Values estimated by a neural network for materials that may not exist:

CuMg2GaTe4 [I-42m] by ML-r2SCAN -> high-frequency dielectric constant ε_∞ 7.44
ScGaAl₂O₆ [C2/c] by ML-r2SCAN -> high-frequency dielectric constant ε_∞ 3.46